Estimated by a model fitted to DFT

film of cubic TbHg (110) on trigonal Sc2C (0001) / surrogate r²SCAN+rVV10 / work of separation per unit area: 2.2 J/m2
film of orthorhombic Sr2Si (010) on trigonal ZrS2 (0001) / surrogate r²SCAN+rVV10 / work of separation per unit area: 1.2 J/m2
film of tetragonal Nb5Se4 (100) on cubic SnTe (100) / surrogate r²SCAN+rVV10 (remark: this method failed a lab check: work of separation) / work of separation per unit area: 0.3 J/m2
film of rhombohedral HgIn (11-20) on cubic BaZrO3 (100) / surrogate r²SCAN+rVV10 (remark: this method failed a lab check: work of separation) / work of separation per unit area: 0.7 J/m2
film of tetragonal NbAs (101) on orthorhombic LaYO3 (001) / surrogate r²SCAN+rVV10 (remark: this method failed a lab check: work of separation) / work of separation per unit area: 2.1 J/m2
C2/m TaSb2(10-1) on I4/mmm Ca4Sb2O(001) / surrogate r²SCAN+rVV10 (remark: this method failed a lab check: work of separation) / work of separation per unit area: 0.6 J/m2
film of hexagonal Sc5Ge3 (10-11) on anti-ThCr2Si2-type La2BiO2 (103) / surrogate r²SCAN+rVV10 / work of separation per unit area: 1.6 J/m2
P63/mmc Tc(0001) on R-3 SbI3(01-12) / surrogate r²SCAN+rVV10 (remark: this method failed a lab check: work of separation) / work of separation per unit area: 2 J/m2
F-43m BeSe(111)A on P-3m1 BaMg2P2(0001) / surrogate r²SCAN+rVV10 / work of separation per unit area: 1 J/m2
film of monoclinic TiO (001) on tetragonal Ba3SiO5 (110) / surrogate r²SCAN+rVV10 (remark: this method failed a lab check: work of separation) / work of separation per unit area: 2 J/m2
film of rhombohedral Ni3C (01-12) on tetragonal Nb4O5 (100) / surrogate r²SCAN+rVV10 / work of separation per unit area: 3.7 J/m2
film of orthorhombic TiSi (110) on hexagonal LaGa2 (10-12) / surrogate r²SCAN+rVV10 / work of separation per unit area: 2.1 J/m2
I4/mmm WSi2(001) on Cmcm CaPtO3(001) / surrogate r²SCAN+rVV10 (remark: this method failed a lab check: work of separation) / work of separation per unit area: 2 J/m2
film of cubic LiZn (100) on cubic CoSi (110) / surrogate r²SCAN+rVV10 / work of separation per unit area: 2.3 J/m2
film of orthorhombic Cu3Ge (001) on tetragonal RbAlF4 (100) / surrogate r²SCAN+rVV10 (remark: this method failed a lab check: work of separation) / work of separation per unit area: 0.4 J/m2
Pm-3m LaPd3(100) on Fm-3m Ir(110) / surrogate r²SCAN+rVV10 / work of separation per unit area: 4.1 J/m2
Pm-3n Mo3Si(110) on I4/mcm W5Si3(110) / surrogate r²SCAN+rVV10 / work of separation per unit area: 5.3 J/m2
film of hexagonal Ta3AlC2 (0001) on orthorhombic Mo2C (010) / surrogate r²SCAN+rVV10 / work of separation per unit area: 5.3 J/m2
film of fcc Cu (110) on h-YInO3 (10-10) / surrogate r²SCAN+rVV10 (remark: this method failed a lab check: work of separation) / work of separation per unit area: 1.5 J/m2
film of rhombohedral PtTe (0001) on orthorhombic SrGa2Te4 (010) / surrogate r²SCAN+rVV10 (remark: this method failed a lab check: work of separation) / work of separation per unit area: 0.4 J/m2
Fm-3m Na2S(111) on F-43m AlAs(111)A / surrogate r²SCAN+rVV10 / work of separation per unit area: 0.6 J/m2
film of hexagonal Dy (0001) on orthorhombic ZrSi (001) / surrogate r²SCAN+rVV10 / work of separation per unit area: 2.8 J/m2
CuZn (110) deposited on TiSi-terminated Ti5Si3 (10−11) (Mn5Si3 structure) / surrogate r²SCAN+rVV10 (remark: this method has passed no lab check, and failed one on pairs that react) / interface separation energy: 2.9 J/m2
film of inverse perovskite Ti3AlN (110) on orthorhombic LaRh (111) / surrogate r²SCAN+rVV10 / work of separation per unit area: 3.1 J/m2
film of γ-Ni (111) on monoclinic Ta2O5 (100) / surrogate r²SCAN+rVV10 (remark: this method failed a lab check: work of separation) / work of separation per unit area: 1.2 J/m2
Pa-3 PtAs2(100) on Fd-3m Si(100) / surrogate r²SCAN+rVV10 / work of separation per unit area: 2 J/m2
R3c BiAlO3(11-20) on P-4m2 Ga2AsP(100) [zincblende (110)] / surrogate r²SCAN+rVV10 / work of separation per unit area: 1.5 J/m2
film of tetragonal FePd (001) on cubic HfW2 (100) / surrogate r²SCAN+rVV10 / work of separation per unit area: 5.3 J/m2
film of MgCu2-type YNi2 (100) on cubic NbC (100) / surrogate r²SCAN+rVV10 / work of separation per unit area: 2.9 J/m2
film of orthorhombic LaInO3 (001) on orthorhombic BaZnF4 (010) / surrogate r²SCAN+rVV10 / work of separation per unit area: 1.1 J/m2
film of tetragonal Pt2Si (100) on cubic TaN (100) / surrogate r²SCAN+rVV10 / work of separation per unit area: 2.6 J/m2
film of trigonal Co2AlSi2 (0001) on cubic BeS (111)B / surrogate r²SCAN+rVV10 (remark: this method failed a lab check: work of separation) / work of separation per unit area: 1.1 J/m2